Values estimated by a neural network (not simulated directly)

Crystal & Method & Free energy of segregation to grain boundaries [eV] \\
\hline
copper containing dissolved phosphorus at 450 kelvin & ML-r2SCAN & -0.89 \\
Cd-doped hcp-Co at 600 K & ML-r2SCAN & -0.59 \\
Be in Ti at 550 K & ML-r2SCAN & -0.39 \\
Ba in Au at 600 K & ML-r2SCAN & -1.63 \\
nickel containing dissolved oxygen at 450 kelvin & ML-r2SCAN & -1.33 \\
Rh-doped hcp-Co at 600 K & ML-r2SCAN & -0.18 \\
aluminum containing dissolved iron at 800 kelvin & ML-r2SCAN & -0.35 \\
copper containing dissolved barium at 450 kelvin & ML-r2SCAN & -2.33 \\
B in Ir at 850 K & ML-r2SCAN & -1.60 \\
nickel containing dissolved yttrium at 800 kelvin & ML-r2SCAN & -1.67 \\
copper containing dissolved cadmium at 450 kelvin & ML-r2SCAN & -0.52 \\
palladium containing dissolved lithium at 500 kelvin & ML-r2SCAN & -0.03 \\
copper containing dissolved scandium at 550 kelvin & ML-r2SCAN & -0.83 \\
silver containing dissolved mercury at 850 kelvin & ML-r2SCAN & -0.12 \\
Ga in Cu at 750 K & ML-r2SCAN & -0.22 \\
nickel containing dissolved ruthenium at 550 kelvin & ML-r2SCAN & -0.23 \\